P4mm BaTiO3(100) on Fd-3m C(100); ML-r2SCAN+rVV10 (remark: this method failed a lab check); work of separation W_sep 2.99 J/m^2
Nb2C(100) with a CoSi2(110) overlayer; ML-r2SCAN+rVV10 (remark: this method failed a lab check); work of separation W_sep 3.72 J/m^2
CaTiO3(001) with a Nb5Si3(110) overlayer; ML-r2SCAN+rVV10 (remark: this method failed a lab check); work of separation W_sep 2.13 J/m^2
I41/amd GdVO4(100) on P21/m Bi2In4S9(100); ML-r2SCAN+rVV10 (remark: this method failed a lab check); work of separation W_sep 0.50 J/m^2
Bi2Te2S(0001) with a PdSi(111) overlayer; ML-r2SCAN+rVV10 (remark: this method failed a lab check); work of separation W_sep 0.73 J/m^2
Hf2S(0001) with a Ge(110) overlayer; ML-r2SCAN+rVV10 (remark: this method failed a lab check); work of separation W_sep 3.47 J/m^2
SrMoO4(001) with a HfGe2(010) overlayer, fit 2; ML-r2SCAN+rVV10 (remark: this method failed a lab check); work of separation W_sep 1.52 J/m^2
TiN(100) with a CaMg2Bi2(0001) overlayer; ML-r2SCAN+rVV10 (remark: this method failed a lab check); work of separation W_sep 0.90 J/m^2